Crystal & Functional & Remark & Φ$_{m}$,eff [eV] \\
\hline
Zr$_{3}$Pd/Al$_{2}$O$_{3}$ stack & ML-r2SCAN & a learned potential made the glass; this method failed a lab check & 3.73 \\
GaTi/HfSiO$_{4}$ stack & ML-r2SCAN & a learned potential made the glass; this method failed a lab check & 4.17 \\
RhRu/HfO$_{2}$ stack & ML-r2SCAN & a learned potential made the glass; this method failed a lab check & 4.50 \\
Pb$_{3}$Cu/ZrO$_{2}$ stack & ML-r2SCAN & a learned potential made the glass; this method failed a lab check & 4.16 \\
Mn3Zr on amorphous SiO2 & ML-r2SCAN & a learned potential made the glass; this method failed a lab check & 3.79 \\
crystalline ReW on amorphous Al2O3 with 7 O/nm² between them & ML-r2SCAN & a learned potential made the glass; this method failed a lab check & 5.28 \\
crystalline CoN/HfO$_{2}$ stack, interfacial oxygen 7 nm⁻² & ML-r2SCAN & a learned potential made the glass; this method failed a lab check & 5.36 \\
MgTa/SiO$_{2}$ stack & ML-r2SCAN & a learned potential made the glass; this method failed a lab check & 3.36 \\